Output of a DFT surrogate for known or invented materials (not simulated directly):

* Ca₅Zn₄Al [P4/mmm]: ML-r²SCAN Poisson coefficient 0.23
* YHfSn₂ [R3̄m]: ML-r²SCAN Poisson coefficient 0.32